Learned estimates of DFT results (not first-principles results)

* Pnma PdSi(111) on P6/mmm LaCu2(0001): ML-r2SCAN+rVV10 shortest distance across 2.32 Å